A fitted model's guesses for real and hypothetical materials.

According to ML-r2SCAN+rVV10, the tetragonal Hf₃Si₂(110)/K2NiF4-type Ba₂ZrS₄(001) interface has a shortest nearest-neighbor distance across the interface of 2.44 angstrom.
According to ML-r2SCAN+rVV10, the trigonal MgI₂(01-11)/cubic PbS(110) interface has a shortest nearest-neighbor distance across the interface of 2.57 angstrom.
According to ML-r2SCAN+rVV10, the cubic AlAs(110)/orthorhombic Ba₅Sb₄(001) interface has a shortest nearest-neighbor distance across the interface of 2.76 angstrom.
At the ML-r2SCAN+rVV10 level, the CuAu-type NbIr(100)/trigonal ZrSe₂(0001) interface shows a shortest nearest-neighbor distance across the interface of 2.52 angstrom.